| Compound | Functional | Remark | Schottky barrier Φ_n [eV] |
|---|---|---|---|
| WSSe monolayer (S side down) on a Cu₃Au(111) electrode | ML-r²SCAN+rVV10 with HSE06 band edges | this method failed a lab check | 0.47 |
| monolayer Bi2Te3 on Rh(100) | ML-r²SCAN+rVV10 with HSE06 band edges | this method failed a lab check | -0.51 |
| WSSe monolayer (S side down) on a RhTe₂ electrode | ML-r²SCAN+rVV10 with HSE06 band edges | this method failed a lab check | 0.88 |
| ZrNCl monolayer on a Rh(111) electrode | ML-r²SCAN+rVV10 with HSE06 band edges | this method failed a lab check | 0.25 |
| SnO monolayer on a TiSe₂ electrode | ML-r²SCAN+rVV10 with HSE06 band edges | this method failed a lab check | 3.02 |
| monolayer PbI2 on Bi(01-12) | ML-r²SCAN+rVV10 with HSE06 band edges | this method failed a lab check | -0.09 |
| monolayer GeS on Mo(110) | ML-r²SCAN+rVV10 with HSE06 band edges | this method failed a lab check | 1.04 |
| BiOBr monolayer on a Ta₂Se electrode | ML-r²SCAN+rVV10 with HSE06 band edges | this method failed a lab check | -0.41 |
| monolayer MoSe2 on TiSe2 | ML-r²SCAN+rVV10 with HSE06 band edges | this method failed a lab check | 1.54 |
| monolayer PtS2 on Pt3Sn(111) | ML-r²SCAN+rVV10 with HSE06 band edges | this method failed a lab check | 1.05 |
| MoSSe monolayer (Se side down) on a Ta₂Se electrode | ML-r²SCAN+rVV10 with HSE06 band edges | this method failed a lab check | 0.41 |
| ZrS₃ monolayer on an Au(100) electrode | ML-r²SCAN+rVV10 with HSE06 band edges | this method failed a lab check | 0.17 |
| h-BN monolayer on an Ir(111) electrode | ML-r²SCAN+rVV10 with HSE06 band edges | this method failed a lab check | 3.76 |
| Bi₂Te₃ monolayer on a Mg(0001) electrode | ML-r²SCAN+rVV10 with HSE06 band edges | this method failed a lab check | -0.89 |
| monolayer α-In2Se3 (tetrahedral In down) on Rh(110) | ML-r²SCAN+rVV10 with HSE06 band edges | this method failed a lab check | 0.28 |
| monolayer SnS on Ta(110) | ML-r²SCAN+rVV10 with HSE06 band edges | this method failed a lab check | 1.01 |
| MoSSe monolayer (Se side down) on a Pb(111) electrode | ML-r²SCAN+rVV10 with HSE06 band edges | this method failed a lab check | 0.60 |
| PbI₂ monolayer on a Ca₂N electrode | ML-r²SCAN+rVV10 with HSE06 band edges | this method failed a lab check | 0.85 |
| GaTe monolayer on an In(001) electrode | ML-r²SCAN+rVV10 with HSE06 band edges | this method failed a lab check | 0.51 |
| GeS monolayer on an Os(0001) electrode | ML-r²SCAN+rVV10 with HSE06 band edges | this method failed a lab check | 0.92 |
| monolayer ZrNCl on HfTe2 | ML-r²SCAN+rVV10 with HSE06 band edges | this method failed a lab check | 0.32 |
| PbI₂ monolayer on a Pd(110) electrode | ML-r²SCAN+rVV10 with HSE06 band edges | this method failed a lab check | 0.88 |
| SnSe₂ monolayer on a ZrSiSe electrode | ML-r²SCAN+rVV10 with HSE06 band edges | this method failed a lab check | 0.21 |
| PtTe₂ monolayer on a VS₂ electrode | ML-r²SCAN+rVV10 with HSE06 band edges | this method failed a lab check | 0.91 |
| ZrS₂ monolayer on a Cr(110) electrode | ML-r²SCAN+rVV10 with HSE06 band edges | this method failed a lab check | 0.65 |
| SnSe monolayer on a Co(10-10) electrode | ML-r²SCAN+rVV10 with HSE06 band edges | this method failed a lab check | 0.52 |
| GeSe monolayer on a Bi(0001) electrode | ML-r²SCAN+rVV10 with HSE06 band edges | this method failed a lab check | 0.96 |
| WSSe monolayer (S side down) on a NiSi₂(110) electrode | ML-r²SCAN+rVV10 with HSE06 band edges | this method failed a lab check | 0.87 |
| PbI₂ monolayer on a TaC(100) electrode | ML-r²SCAN+rVV10 with HSE06 band edges | this method failed a lab check | -0.49 |
| MoSi₂N₄ monolayer on a NbC(100) electrode | ML-r²SCAN+rVV10 with HSE06 band edges | this method failed a lab check | 0.05 |
| α-In₂Se₃ monolayer (tetrahedral In down) on a TiN(100) electrode | ML-r²SCAN+rVV10 with HSE06 band edges | this method failed a lab check | -0.11 |
| HfS₂ monolayer on a Ni(111) electrode | ML-r²SCAN+rVV10 with HSE06 band edges | this method failed a lab check | 0.36 |